| Formula | Theory | Electron barrier [eV] |
|---|---|---|
| wurtzite-structured BeO(10−10) covered by Mo(110) | ML-r2SCAN+rVV10 with HSE06 band edges | 5.09 |
| TiAl(101) on BAs(110) (zinc blende structure) | ML-r2SCAN+rVV10 with HSE06 band edges | 1.36 |
| β-YF3-structured YF3(111) covered by TiAl(101) | ML-r2SCAN+rVV10 with HSE06 band edges | 3.29 |
| olivine-structured BeAl2O4(100) covered by CuPd(110) | ML-r2SCAN+rVV10 with HSE06 band edges | 5.52 |